Ba4ZnS5 [Immm] was studied in ML-HSE, where its clamped-ion dielectric permittivity ε(∞) equals 4.60.
The (011) face of CuSO4 (copper sulfate) [Pnma, orthorhombic] (from the bulk band edges) was studied in ML-r2SCAN+U, where its valence band maximum below the vacuum level equals 8.05 eV.
the (1-30) Ti6O surface [P1, triclinic] was studied in ML-r²SCAN, where its surface formation energy equals 2.16 J/m2.
HgZn2Al2 [Immm, orthorhombic] was studied in ML-r²SCAN, where its unscreened plasma frequency equals 9.13 eV.
the (100) V2NiH6 surface [C2/m, monoclinic] was studied in ML-RPBE, where its DFT (RPBE) adsorption energy for H* equals 0.17 eV.
Within ML-r²SCAN, a single Al ↔ Sn site swap in TiAl6SnO14 [Cmc2_1, orthorhombic] (charge: 0) is found to have a site-exchange energy for two neighboring atoms of 0.62 eV.
P42/nmc HgI2(001) on P212121 Ag2GeO3(001) was studied in ML-r2SCAN+rVV10 with HSE06 band edges, where its valence band offset Ev(film) − Ev(substrate) equals -0.52 eV.
Within ML-HSE06 + SOC, In0.1875Al0.125Ga0.6875As0.5P0.5/In0.1875Al0.8125As on AlAs(110) (remark: this method failed a lab check) is found to have a valence band offset Ev(first layer) − Ev(second layer) of 0.10 eV.
Within ML-r2SCAN+U+rVV10, CsKV2Cl8 [R-3] is found to have a formation energy of -1.77 eV atom⁻¹.
Within ML-r²SCAN, CaPb2NbO6 [Im-3m, cubic] is found to have a modulus of rigidity of 58 GPa.
A Sb_Se center in Rh2Ge3Se3 [R-3, rhombohedral] (at the defect's most favorable μ limit) was studied in ML-r2SCAN with HSE06 band edges (remark: further charges may be stable), where its formation energy (EF = Eg/2) equals 0.01 eV.
R-3m Ba3P2O8(0001) on P3121 BeF2(10-11) was studied in ML-r2SCAN+rVV10 with HSE06 band edges, where its valence band offset Ev(film) − Ev(substrate) equals 6.32 eV.
Within ML-r²SCAN, Ca6Mg21Al8Pt3 [I4, tetragonal] is found to have an unscreened plasma frequency of 3.15 eV.
Within ML-r2SCAN+rVV10, 1T′-WTe2 (bilayer) (remark: this method failed a lab check) is found to have a work of separation W_sep of 0.341 J/m2.
An Al_i center in Sr2Al12TlGa13O40 [P6_3mc, hexagonal] was studied in ML-r2SCAN with HSE06 band edges (remark: further charges may be stable), where its ε(+1/0) − Ev equals 4.55 eV.
AuNb3 [Immm, orthorhombic] was studied in ML-r²SCAN (remark: without LO-TO splitting), where its top zone-centre optical mode equals 225 cm-1.